Compound  Space group  System  Method  Remark  Result
rhombohedral Mg<sub>5</sub>S<sub>8</sub>V<sub>3</sub>  #166  -  ML-r2SCAN+U  -  K<sub>0</sub> 85 GPa
monoclinic HfO<sub>5</sub>Te  #9  Hf<sub>i</sub> center  ML-DD-RSH-CAM  further charges may be stable  (0/-1) thermodynamic transition level above the valence band edge 4.61 eV